# Properties predicted by machine learning for materials that may not exist

ML-r2SCAN+rVV10 with HSE06 band edges gives C2/c BiO2(111) on a Fm-3m BaS(100) substrate a valence offset (film less substrate) of -1.27 eV.
ML-r2SCAN+rVV10 with HSE06 band edges predicts that I-42d AgInTe2(001) on a Pm-3m BaSnO3(100) substrate, coincidence cell 2 has a valence offset (film less substrate) of 2.34 eV.
ML-r2SCAN+rVV10 with HSE06 band edges gives Fm-3m LaN(100) on a F-43m YNiSb(110) substrate a valence offset (film less substrate) of -1.00 eV.
ML-r2SCAN+rVV10 with HSE06 band edges predicts that Fm-3m SrS(100) on a Fm-3m LiBr(100) substrate has a valence offset (film less substrate) of 1.17 eV.
ML-r2SCAN+rVV10 with HSE06 band edges predicts that F-43m GaAs(110) on a P-3m1 BaMg2P2(10-11) substrate has a valence offset (film less substrate) of 0.30 eV.
ML-r2SCAN+rVV10 with HSE06 band edges gives P-3m1 SnS2(0001) on a P-3m1 Ge2Sb2Te5(0001) substrate, coincidence cell 2 a valence offset (film less substrate) of -2.17 eV.
ML-r2SCAN+rVV10 with HSE06 band edges predicts that P63mc AlN(11-20) on I41/amd YPO4(100) has a valence offset (film less substrate) of 2.05 eV.
ML-r2SCAN+rVV10 with HSE06 band edges gives Fm-3m Xe(110) on an I4/mmm Ca4As2O(001) substrate a valence offset (film less substrate) of -4.50 eV.